Estimated by a model fitted to DFT

[ML-predicted HSE06] α-Al2O3 (R-3c), Li on Al's site next to Si on Al's site: binding energy (positive if they attract) (between neutral defects) = 7.26 eV
[ML-predicted HSE06] monoclinic Ga2O3, Fe_Ga-Te_O complex: charge-neutral pair binding energy = 0.18 eV